amorphous SiO2/HfO2 gate stack with 75% B–25% Tc oxide dipole layer by ML-DFT (r2SCAN) (remark: a learned potential made the glass; this method failed a lab check; the HfO2 is largely crystalline) -> threshold voltage shift -0.252 V
amorphous SiO2/HfO2 with an oxide layer of 75% Nb and 25% W by ML-DFT (r2SCAN) (remark: a learned potential made the glass; this method failed a lab check; the HfO2 is largely crystalline) -> threshold voltage shift -0.226 V
amorphous SiO2/HfO2 gate stack with 75% Al–25% Li oxide dipole layer by ML-DFT (r2SCAN) (remark: a learned potential made the glass; this method failed a lab check; the HfO2 is largely crystalline) -> threshold voltage shift -0.293 V
amorphous SiO2/HfO2 with an oxide layer of 75% In and 25% Tc by ML-DFT (r2SCAN) (remark: a learned potential made the glass; this method failed a lab check; the HfO2 is largely crystalline) -> threshold voltage shift -0.157 V